Estimates, from a fitted model

For each compound: ML-estimated fundamental band gap [eV]; ML-estimated total thermal conductivity [W m⁻¹ K⁻¹]; ML-estimated Debye temperature θ_D [kelvins]; ML-estimated low-frequency dielectric constant; ML-estimated bulk modulus B [GPa]
InC0.01N0.99, 0.8, 71, 391, 12.9, 131
BeCu2GeS4, 2.5, 3.93, 402, 8.9, 95
Ag5.52K0.48Si2O7, 2.4, 1.06, 238, 8.8, 82
LaBiSbHO4, 2.3, 1.32, 260, 26.1, 67
Rb0.3Cs1.7TiCl6, 2.5, 0.58, 152, 7.1, 12.7
BiN2O4, 2.9, 1.18, 210, 12.2, 26.8
Nd0.08Er0.92VO4, 3.7, 6.8, 418, 11.1, 135
Rb0.98Na0.02O2H3, 5.8, 1.09, 265, 6.4, 20.0
La0.4Sc0.6F3, 8.8, 3.07, 379, 8.9, 67
ZnS0.05O0.95, 3.2, 17.2, 420, 8.5, 136
C0.98Si0.02O2, 8.9, 4.98, 217, 2.33, 8.7
RbGaH4C4O10, 4.4, 1.57, 326, 4.99, 25.1
Ba2ZrMoO6, 1.2, 5.0, 498, 26.9, 167
Cs2SiS3, 3.9, 0.76, 150, 6.9, 16.1
NdTlCdSe3, 1.8, 0.68, 170, 18.6, 34.4
Li0.2Ag1.8HgI4, 2.3, 0.275, 86.1, 8.5, 14.0